Surrogate-model predictions

| Formula | Theory | Remark | Ideal work of separation [J/m^2] |
|---|---|---|---|
| gallium nitride (11-20) [P6<sub>3</sub>mc]/molybdenum disulfide (0001) [P6<sub>3</sub>/mmc] | ML-predicted r2SCAN+rVV10 | - | 0.33 |
| NbIr<sub>3</sub>(100) [Pm-3m]/zirconium silicon sulfide (001) [P4/nmm] | ML-predicted r2SCAN+rVV10 | - | 2.64 |
| niobium diantimonide (20-1) [C2/m]/tellurium(10-10) [P3<sub>1</sub>21] | ML-predicted r2SCAN+rVV10 | this method failed a lab check: work of separation | 0.66 |
| antimony(0001) on a V-terminated trivanadium silicide (001) substrate | ML-predicted r2SCAN+rVV10 | this method has passed no lab check, and failed one on pairs that react | 2.2 |
| CaIn<sub>2</sub>P<sub>2</sub>(0001) [P6<sub>3</sub>/mmc]/tin disulfide (0001) [P-3m1] | ML-predicted r2SCAN+rVV10 | - | 0.76 |
| iridium trifluoride (01-12) [R-3c]/barium tungstate (101) [I4<sub>1</sub>/a] | ML-predicted r2SCAN+rVV10 | - | 0.45 |
| Fm-3m HfB12(100) on Pm-3m TbMg(100) | ML-predicted r2SCAN+rVV10 | - | 4.35 |
| Fm-3m Pt(111) on R-3m KLaTe2(0001) | ML-predicted r2SCAN+rVV10 | this method failed a lab check: work of separation | 0.47 |
| P4/mmm FeNi(001) on P-43m Cu3TaS4(100) | ML-predicted r2SCAN+rVV10 | this method failed a lab check: work of separation | 1.73 |
| P63/mmc Hf2S(10-12) on Fm-3m K2PtCl6(100) | ML-predicted r2SCAN+rVV10 | this method failed a lab check: work of separation | 1.81 |
| R-3m Bi(0001) on Immm Na2PtO2(001) | ML-predicted r2SCAN+rVV10 | this method failed a lab check: work of separation | 0.35 |
| hafnium pentatelluride (010) [Cmcm]/zirconium dihydride (101) [I4/mmm] | ML-predicted r2SCAN+rVV10 | - | 0.7 |